A fitted model's guesses for real and hypothetical materials (not calculations):

ML-r²SCAN gives a-CoY (atomic ratio Co:Y = 94:6) (remark: a learned potential made the glass; the modulus is about 15% above a fully relaxed glass's) a Young's modulus E of 139 GPa.

ML-r2SCAN+rVV10 gives amorphous Ta52Si26Zr18Y4 oxide (remark: a learned potential made the glass) a Young's modulus E of 86 GPa.

ML-r2SCAN+rVV10 gives amorphous Si37Al35Sb28 oxide (remark: a learned potential made the glass) a Young's modulus E of 79 GPa.

ML-r2SCAN+rVV10 predicts that non-crystalline Nb24.6Ta4O71.4 (remark: a learned potential made the glass) has a Young's modulus E of 67 GPa.

ML-r2SCAN+rVV10 predicts that amorphous Si97Zr3 oxynitride with 73% N (remark: a learned potential made the glass) has a Young's modulus E of 210 GPa.

ML-r2SCAN+rVV10 gives amorphous Zr44Hf30Ti26 oxynitride with 18% N (remark: a learned potential made the glass) a Young's modulus E of 148 GPa.

ML-r2SCAN+rVV10 predicts that non-crystalline La–Si–O–N (31.1 at.% La, 12.1 at.% Si, 28.4 at.% O and 28.4 at.% N) (remark: a learned potential made the glass) has a Young's modulus E of 85 GPa.

ML-r2SCAN+rVV10 gives non-crystalline Zn18.5Mg12.3Si11B2.2O56 (remark: a learned potential made the glass) a Young's modulus E of 91 GPa.

ML-r2SCAN+rVV10 predicts that non-crystalline GeSbTe (atomic ratio Ge:Sb:Te = 25:16:59) (remark: a learned potential made the glass) has a Young's modulus E of 23 GPa.

ML-r2SCAN+rVV10 gives non-crystalline Zr24.1Al6.2Hf4.1O65.6 (remark: a learned potential made the glass) a Young's modulus E of 144 GPa.

ML-r2SCAN+rVV10 gives non-crystalline Ta18.2Ge8.2Hf3.9O69.7 (remark: a learned potential made the glass) a Young's modulus E of 86 GPa.

ML-r2SCAN+rVV10 predicts that non-crystalline GeSbTeSe (atomic ratio Ge:Sb:Te:Se = 16:5:4:75) (remark: a learned potential made the glass) has a Young's modulus E of 14 GPa.

ML-r2SCAN+rVV10 predicts that amorphous Ge19As11Se70 (remark: a learned potential made the glass) has a Young's modulus E of 14 GPa.

ML-r2SCAN+rVV10 gives non-crystalline Sn21.1Al7.3Si6.2O65.5 (remark: a learned potential made the glass) a Young's modulus E of 119 GPa.

ML-r2SCAN+rVV10 predicts that non-crystalline Hf16.7Al9.1Zr5.6Ti3.5O65.2 (remark: a learned potential made the glass) has a Young's modulus E of 147 GPa.

ML-r2SCAN+rVV10 predicts that non-crystalline ZrGeSi (atomic ratio Zr:Ge:Si = 47:20:33) (remark: a learned potential made the glass) has a Young's modulus E of 129 GPa.

ML-r²SCAN gives a-FeNiGaMo (atomic ratio Fe:Ni:Ga:Mo = 73:15:7:5) (remark: a learned potential made the glass; the modulus is about 15% above a fully relaxed glass's) a Young's modulus E of 141 GPa.

ML-r2SCAN+rVV10 gives non-crystalline Zr29.1Ta3.6O67.3 (remark: a learned potential made the glass) a Young's modulus E of 136 GPa.

ML-r2SCAN+rVV10 predicts that amorphous As70Zn12Al12Ga6 oxide (remark: a learned potential made the glass) has a Young's modulus E of 53 GPa.

ML-r2SCAN+rVV10 gives amorphous Co88H12 at 2.246 g/cm³ (remark: a learned potential made the glass) a Young's modulus E of 175 GPa.

ML-r2SCAN+rVV10 gives non-crystalline Al–Hf–Si–O–N (12.7 at.% Al, 12.3 at.% Hf, 12.3 at.% Si, 52.1 at.% O and 10.7 at.% N) (remark: a learned potential made the glass) a Young's modulus E of 134 GPa.

ML-r2SCAN+rVV10 gives non-crystalline SiN:H (39 at.% Si, 53 at.% N and 8 at.% H, 2.552 g/cm3) (remark: a learned potential made the glass) a Young's modulus E of 197 GPa.

ML-r2SCAN+rVV10 gives non-crystalline Hf21.7Al7.8Ta4.4O66.1 (remark: a learned potential made the glass) a Young's modulus E of 146 GPa.

ML-r²SCAN gives amorphous Fe64B25Cr11 (remark: a learned potential made the glass; the modulus is about 15% above a fully relaxed glass's) a Young's modulus E of 184 GPa.

ML-r2SCAN+rVV10 predicts that amorphous Hf53Al47 oxynitride with 20% N (remark: a learned potential made the glass) has a Young's modulus E of 163 GPa.

ML-r2SCAN+rVV10 predicts that non-crystalline GeSbS (atomic ratio Ge:Sb:S = 33:7:60) (remark: a learned potential made the glass) has a Young's modulus E of 22 GPa.

ML-r2SCAN+rVV10 predicts that non-crystalline P–Al–Hf–O–N (18.1 at.% P, 8.4 at.% Al, 7.1 at.% Hf, 55.1 at.% O and 11.3 at.% N) (remark: a learned potential made the glass) has a Young's modulus E of 96 GPa.

ML-r2SCAN+rVV10 gives amorphous Ge6Y9Se62Ga23 (remark: a learned potential made the glass) a Young's modulus E of 31 GPa.

ML-r2SCAN+rVV10 gives non-crystalline Al17.5Ta7.5Si4.8Nb4.5O65.8 (remark: a learned potential made the glass) a Young's modulus E of 106 GPa.

ML-r2SCAN+rVV10 predicts that amorphous Hf40Sn35In25 oxide (remark: a learned potential made the glass) has a Young's modulus E of 130 GPa.

ML-r2SCAN+rVV10 gives amorphous Si26Ta11B28Se35 (remark: a learned potential made the glass) a Young's modulus E of 57 GPa.

ML-r2SCAN+rVV10 gives non-crystalline Ga16.4In13Sn8.8O61.8 (remark: a learned potential made the glass) a Young's modulus E of 118 GPa.